Compound; Space group; Case; Functional; Remark; Result
Ni19FeO20; P-1; -; ML-r2SCAN+rVV10, averaged at 300 K; -; ⟨m_h*⟩ 14.4 m₀
Au dissolved in Pd at 550 K; -; -; ML-r²SCAN; -; free energy of grain boundary segregation -0.16 eV
Mn3BeS4; I-42m; S_{i} migration, path: the easiest; ML-r2SCAN on a learned potential's paths; -; migration energy ΔE_m 0.48 eV
Fm-3m NiSi2(110) on F-43m SiC(110); -; -; ML-r2SCAN+rVV10 with HSE06 band edges; this method failed a lab check; barrier height Φ_Bn 0.44 eV
LiSmPaP2RhO11; P-1; -; ML-HSE; -; ε_∞ 3.58
Sr3(VO4)2(0001) surface; R-3m; -; ML-r²SCAN; -; IP 4.68 eV
La2FeVO6; C2/m; -; ML-r2SCAN+U; -; predicted bandgap energy 0.77 eV
interface between PdIn and diamond (111); -; -; ML-r2SCAN with HSE06 band edges; this method failed a lab check; barrier height Φ_Bn 4.15 eV
Na2CuP; Cmcm; -; ML-r²SCAN; -; formation energy per atom -0.45 eV per atom
CdSnAs2 (110) [I-42d] on a CaHI (001) [P4/nmm] substrate, coincidence cell 2; -; -; ML-r2SCAN+rVV10; this method failed a lab check; W_sep 0.16 J/m2
InP0.6875Sb0.3125/In0.1875Al0.8125As0.4375Sb0.5625 on In0.6875Al0.3125As(001); -; -; ML-HSE06 + SOC; this method failed a lab check; conduction band offset ΔE_c (positive if lower in InP0.6875Sb0.3125) 0.82 eV
Cs4Rb2Mg3Se6; Pmn21; -; ML-r2SCAN+rVV10; without LO-TO splitting; highest Γ-point phonon frequency 321 cm^-1
amorphous Ta70Si13Ti9Y8 oxide; -; -; ML-r2SCAN+rVV10; a learned potential made the glass; Young's modulus 89 GPa
K2MnSn3O8; R3m; -; ML-r2SCAN+U; -; m_e* 0.37 m₀
CoBrF; P4/nmm; -; ML-HSE; -; ε_∞ 3.39
silicon tantalum germanium oxide glass (Si0.4Ta0.34Ge0.26O2.17); -; -; ML-r2SCAN+rVV10; a learned potential made the glass; formation energy -2.66 eV per atom